Compound, Symmetry, Theory, Result
monoclinic Pd2Ga2O7, P2/m, ML-r²SCAN, hole effective mass mp* 2.79 m_0
trigonal Ca2La3HfGeN7, P3, ML-r²SCAN, hole effective mass mp* 1.55 m_0
triclinic K2Cd3(P2O7)2, P-1, ML-r²SCAN, hole effective mass mp* 8.1 m_0
hexagonal NaBC, P6_3/mmc, ML-r²SCAN, hole effective mass mp* 0.58 m_0
cubic Ba3Al2O5Cl2, I2_13, ML-r²SCAN, hole effective mass mp* 10.9 m_0
monoclinic Ag2Ga2Te3O, C2, ML-r²SCAN, hole effective mass mp* 0.49 m_0
rhombohedral BaYSbTe, R3m, ML-r²SCAN+rVV10, hole effective mass mp* 0.43 m_0
orthorhombic HgCdAsBr, Pmma, "ML-r²SCAN+rVV10, averaged at 300 K", average hole effective mass 0.57 m_0